README: all listed values are machine-learned estimates of what the stated method would give and should not be cited as calculations or measurements. Some random noise has been added.

Modelling V-terminated vanadium diboride (0001) (aluminium diboride structure) covered first with sulfur at 9.0 atoms per nm² and then with Pt3Sn(111) (remark: not checked against measurements) with ML-estimated r2SCAN, one finds that the relaxed adhesion energy (work per area to split the interface, minimized over which surface keeps the impurity) is 0.7 J/m².
According to ML-estimated r2SCAN, the segregation energy per dopant atom for scandium at an interstitial site sitting between the ZrOs film and the silicon(100) surface (remark: an idealized interface) equals -3.0 eV.
The entry for silver(001)/Ti-terminated pentatitanium trisilicide (0001) (Mn5Si3 structure) with 13.6 atoms/nm² of fluorine between film and substrate (remark: not checked against measurements) records the ML-estimated r2SCAN separation energy per unit area (after relaxation, impurity kept on the side that minimizes the energy) as about 0.22 J/m².
The ML-estimated HSE06 value of the interstitial trapping energy (energy before capture minus energy after, neutral charge states throughout) for an interstitial silver atom trapped by a vacancy with four C on neighbouring lattice sites in diamond cubic Si (Fd-3m) is 3.90 eV.
Density functional theory with ML-estimated HSE06 puts the E_bind for neutral defects (isolated defects minus complex) for a S–Ta defect pair (S_Ge–Ta_Si) in zinc-blende SiGe (an ordered alloy) at about 1.8 eV.
For the best-site segregation energy of one gold atom in an interstitial position at the interface of silicon(100) with an overlayer of platinum monogermanide (remark: an idealized interface), ML-estimated r2SCAN yields -2.08 eV.
For tantalum monoboride (101) (CrB structure) coated with aluminum(111), with nitrogen at an areal density of 4.2 nm^-2 at the boundary (remark: this method has passed no lab check, and failed one on pairs that react), ML-estimated r2SCAN+rVV10 gives the work of separation after relaxation as 2.81 J/m².
The predicted interface segregation energy (lowest-energy interface site minus semiconductor bulk site) for sulfur on the Ge sublattice at an interface site in the Ir2Si/germanium(111) stack (remark: an idealized interface), using ML-estimated r2SCAN, is -2.0 eV.
The work of adhesion (energy per area to part the interface into relaxed surfaces, leaving the impurity where the energy is lower) for the magnesium(0001)/magnesium oxide (001) (rock salt structure) interface after the addition of 1.44 ML of carbon (remark: this method failed a lab check: a work of adhesion's change between two substrates), according to ML-estimated r2SCAN+rVV10, is 0.46 J/m².
With exchange and correlation described by ML-estimated r2SCAN, the interfacial work of separation (both surfaces relaxed, impurity retained by the one that binds it more strongly) for bismuth(0001) on tantalum hemicarbide (01-12) (anti-CdI2 structure) with nitrogen at 3/4 monolayer coverage where the two meet (remark: not checked against measurements) is 0.62 J/m².
Here the minimum segregation energy (interface minus semiconductor interior, at the most favourable site) for substitutional magnesium on the Si site at the interface of ScPt3 on silicon(100) (remark: an idealized interface) is given by ML-estimated r2SCAN as about -3.17 eV.
The ML-estimated r2SCAN+rVV10 relaxed separation energy per unit area for a film of copper(111) on cuprous oxide (111) (cuprite structure) with titanium at a dose of 9.7e14 cm^-2 at the interface (remark: this method failed a lab check: a work of adhesion's change between two substrates) is 2.20 J/m².
The table lists the ML-estimated HSE06 binding energy (positive if they attract) (between neutral defects) for a complex of a Na interstitial and a Ru interstitial in cubic CaF2 as about 0.3 eV.
This section concerns an interstitial titanium atom bound to the In3V cluster in diamond cubic Si, whose attachment energy (one extra neutral interstitial joining a neutral cluster, positive if bound) in ML-estimated HSE06 is 1.3 eV.
Checked the ML-estimated r2SCAN minimum segregation energy (interface minus semiconductor interior, at the most favourable site) for the Be_Si substitutional defect at the boundary between SiGe(110) and a film of erbium monosulfide (remark: an idealized interface) and got -0.8 eV.
If you need the binding energy (positive if they attract) (between neutral defects) for the N_Si-Y_Si associate in Si, ML-estimated HSE06 gives about 3.1 eV.
